Learned estimates of DFT results for known or invented materials (not simulated directly)

ML-r2SCAN with HSE06 band edges gives Rh2Si/H-terminated diamond(111) (remark: this method failed a lab check) an electron barrier of 4.76 eV.
ML-DFT-LDA predicts that Ge3Ir2Mo (Pmc21) has a bulk modulus of 210 GPa.